Estimated by a model fitted to DFT

## β-Ga2O3 (C2/m), nearest-neighbor pair of a Nb_Ga substitution and Li on the Ga site
estimated HSE06 results
binding energy (attraction positive) for Li_Ga(-2) + Nb_Ga(+1) → Li_Ga–Nb_Ga(-1): 1.14 eV